{"formula": "Fe2RhBO6", "sg": "P212121", "case": "(011) surface", "xc": "an ML model of the study of adsorption in HSE06 (starting from r2SCAN's structures)", "adsorption energy E_ads of OH calculated with the HSE06 hybrid functional [eV]": 0.46}
{"formula": "KV₂AsO₈(010) slab", "sg": "C2/m, monoclinic", "xc": "an ML model of the study of adsorption in HSE06 (starting from r2SCAN's structures)", "H adsorption energy (HSE06) [eV]": -0.85}